InPt2 (#227); ML-DFT-r2SCAN; real part of the dielectric function at 633 nm: 1
Mg5In3 (#65); ML-DFT-r2SCAN; real part of the dielectric function at 633 nm: -32
Zn35Ge8Rh5 (#38); ML-DFT-r2SCAN; real part of the dielectric function at 633 nm: -2
Ta6NiAl2 (P-62m); ML-DFT-r2SCAN; real part of the dielectric function at 633 nm: 4
Ni6Mg5Si (#10); ML-DFT-r2SCAN; real part of the dielectric function at 633 nm: -5
Pd8CuMg2 (#12); ML-DFT-r2SCAN; real part of the dielectric function at 633 nm: -9
Ba2SnGeAs (P21/m); ML-r2SCAN+rVV10; real part of the dielectric function at 633 nm: 8
La2CuGe4 (#38); ML-DFT-r2SCAN; real part of the dielectric function at 633 nm: 0
Ba2MgZn3Sn4 (#115); ML-DFT-r2SCAN; real part of the dielectric function at 633 nm: 9
La2CoGa2 (#82); ML-DFT-r2SCAN; real part of the dielectric function at 633 nm: 1
VPt5 (R3); ML-DFT-r2SCAN; real part of the dielectric function at 633 nm: -15
Au10Ge6B (#162); ML-DFT-r2SCAN; real part of the dielectric function at 633 nm: -18
Yb4Ni6Al23 (C2/m); ML-DFT-r2SCAN; real part of the dielectric function at 633 nm: 3
SrYAl (#194); ML-DFT-r2SCAN; real part of the dielectric function at 633 nm: -3
Ce2CoSi3 (#191); ML-DFT-r2SCAN; real part of the dielectric function at 633 nm: 3
W4Ru (#87); ML-DFT-r2SCAN; real part of the dielectric function at 633 nm: 3